Surrogate-model predictions

We ran ML-estimated DFT-HSE06 on the Hf_Zr–Be_Zr complex in monoclinic ZrO₂ (remark: shallow levels aren't counted) and found that its (0/-2) transition level above the valence band is 1.41 eV. We ran ML-estimated DFT-HSE06 on the Hᵢ–S_O complex in corundum (Al₂O₃) and found that its association energy for Fermi energy at mid-gap (positive means attraction) is 0.7 eV. When interstitial C next to interstitial Co in rutile SnO2 [P42/mnm] is calculated with ML-estimated DFT-HSE06, the association energy for Fermi energy at the conduction band edge (positive means attraction) is 1.12 eV. We ran ML-DFT-HSE06 on the Na_Al–Mg_Al complex in wurtzite AlN (remark: shallow levels aren't counted) and found that its (+1/0) donor level above the valence band is 0.35 eV. When the Feᵢ–Feᵢ complex in diamond cubic Si [#227] is calculated with estimated DFT-HSE06, the association energy for (Feᵢ-Feᵢ)⁺² from Feᵢ⁺¹ + Feᵢ⁺¹ (positive means attraction) is 0 eV. When the Kᵢ–Cuᵢ complex in zincblende BN is calculated with ML-estimated DFT-HSE06 (remark: shallow levels aren't counted), the (+3/+2) triple donor level above the valence band is 0.55 eV. We ran ML-predicted DFT-HSE06 on the V_O–C_O complex in argutite (GeO₂) and found that its association energy for (C_O-V_O)⁻² from C_O⁻² + V_O⁰ (positive means attraction) is 0.83 eV. We ran ML-predicted DFT-HSE06 on the Re_Si–Fe_Si complex in alpha-quartz SiO₂ and found that its association energy for Fermi energy at the valence band edge (positive means attraction) is -0.54 eV.